Machine-learning estimates, not calculations

Formula & Theory & Remark & Ideal work of separation [J m⁻²] \\
\hline
YbHg (110)/SrPo (100) & estimated r2SCAN+rVV10 & this method failed a lab check: work of separation & 0.9 \\
Co₂FeAl (100)/CaHBr (001) & estimated r2SCAN+rVV10 & this method failed a lab check: work of separation & 0.49 \\
Ni₅Ge₃ (100)/NbRh₃ (110) & estimated r2SCAN+rVV10 & - & 4.15 \\
NdAlO₃ (112̄0)/Cu₂SnS₃ (010) & estimated r2SCAN+rVV10 & - & 1.01 \\